A machine-learned model estimated all of the following values to approximate the stated functional; they are not calculations or measurements. Some random noise has been added.

The ML-predicted HSE06 hybrid DFT number for the binding energy of the complex (neutral defects, positive = bound) of a defect pair of Cr at an interstitial site and C incorporated on the O sublattice in monoclinic zirconium oxide (P2_1/c) is 5.2 eV.
Within the ML-predicted HSE06 hybrid DFT approximation, the binding energy of the complex (neutral pair from neutral constituents, isolated defects minus complex) for Vac_P-Fe_i in zinc blende gallium phosphide takes the value 2.4 eV.
For the trap binding energy (last interstitial only, all species neutral, positive if trapped) for the defect in diamond-cubic Ge (Fd-3m) made by adding an interstitial Zr atom to a vacancy whose nearest neighbours include one As, the ML-predicted HSE06 hybrid DFT value is 2.56 eV.
The short answer is that the ML-predicted HSE06 hybrid DFT binding energy of the complex (positive means attraction) for neutral pair from neutral constituents for Sn on Ge's site next to interstitial Hf in diamond-cubic Ge (Fd-3m) is about 0.2 eV.
If ML-predicted HSE06 hybrid DFT is used for a V_O-Li_i pair in wurtzite BeO, the resulting binding energy (neutral pair from neutral constituents, > 0 is attractive) is about 2.3 eV.
For the interfacial segregation energy (energy at the preferred interface site, taking the semiconductor interior as zero) of the hafnium dihydride/silicon (100) interface with a substitutional Se atom (remark: an idealized interface), ML-predicted r2SCAN meta-GGA yields -2.33 eV.
Method: ML-predicted HSE06 hybrid DFT; property: binding energy (positive if they attract) (between neutral defects); structure: a pair made of N in an interstitial position and O substituting for P (N(i)–O(P)) in ZB indium(III) phosphide; value: 1.5 eV.
For the Mn_i defect added to a vacant site bordered by one Sn in substitutional positions in α-Ge (remark: all defects neutral), ML-predicted HSE06 hybrid DFT gives the incremental interstitial binding energy as 2.8 eV.
Estimated interface segregation energy (referenced to the dopant inside the semiconductor, negative if the best interface site attracts it) for B substituting for Si at the junction of scandium trialuminide (Cu3Au type) and silicon (110) (remark: an idealized interface) (ML-predicted r2SCAN meta-GGA): -0.8 eV.
Checked the ML-predicted HSE06 hybrid DFT complex binding energy for neutral pair from neutral constituents (positive means attraction) for Al_{Ge}–Co_{i} in Ge and got 1.2 eV.
System: the Pt interstitial at the silicon (111) face beneath a layer of palladium monotelluride (relaxed from COD 1538227) (remark: an idealized interface); functional: ML-predicted r2SCAN meta-GGA; bulk-to-interface transfer energy (dopant energy at the best interface site minus that in the semiconductor): -1.7 eV.
Going by ML-predicted r2SCAN meta-GGA, the best-site segregation energy for one F atom in an interstitial position at the junction of TaPt₂ (relaxed from COD 1523693) and silicon (100) (remark: an idealized interface) should be -2.00 eV.
Note that the ML-predicted HSE06 hybrid DFT pairing energy for neutral pair from neutral constituents (energy released on pairing) for Y-site Hf paired with O-site P in cubic yttria is 3.89 eV.
If ML-predicted r2SCAN meta-GGA is used for the ScNi (relaxed from COD 1523178)/silicon (100) heterointerface hosting Be at a site normally held by Si (remark: an idealized interface), the resulting bulk-to-interface transfer energy (dopant energy at the best interface site minus that in the semiconductor) is -1.2 eV.
Within ML-predicted HSE06 hybrid DFT, the total association energy (energy released when the vacancy and all dopants come together, all species neutral) for a vacant site bordered by two Ga and one Bi in substitutional positions in Si comes to 4.9 eV.
ML-predicted HSE06 hybrid DFT puts the binding energy (separated minus paired, all defects neutral) for a single As atom replacing W with the V_S defect as its nearest neighbour in tungsten disulfide monolayer at about 1.6 eV.
